Estimates for ideal, clean interfaces

tetragonal TiSb₂(101)/cubic ScAl₃(110) interface; ML-estimated r²SCAN+rVV10; work of separation: 2 J/m²